Estimated by a model fitted to DFT

- 4H-SiC [P63mc], W on Si's site next to Zr on Si's site: surrogate HSE (remark: shallow levels aren't counted) acceptor level (−/0) above Ev 2.74 eV
- monoclinic HfO2 [#14], Ag–N complex (AgHf–NO): ML-estimated HSE (remark: shallow levels aren't counted) transition level (3+/4+) above Ev 0.65 eV